Output of a DFT surrogate for materials that may not exist:

Be3HgTe4 in I-42m, (102) surface / ML-r2SCAN+rVV10 / ionization potential (IP): 5.47 eV
CaBaCdP2 in C2/m, (111) surface / ML-PBEsol / ionization potential (IP): 3.16 eV
LiBa4BiTe3 in Pmmn, no. 59, (010) surface / ML-r2SCAN+rVV10 / ionization potential (IP): 3.55 eV
Ba2V2Se2O11 in P2_1/m, no. 11, (001) surface / ML-r2SCAN / ionization potential (IP): 6.66 eV
Ge3WO6 in C2/c, no. 15, (001) surface / ML-r2SCAN+rVV10 / ionization potential (IP): 6.45 eV
Ca2BN2F in Pnma, (210) surface / ML-r2SCAN / ionization potential (IP): 4.39 eV
Na2SnN2 in I-42d, no. 122, (101) surface / ML-r2SCAN / ionization potential (IP): 3.07 eV
Ga7ScO12 in P-1, no. 2, (110) surface / ML-r2SCAN / ionization potential (IP): 7.12 eV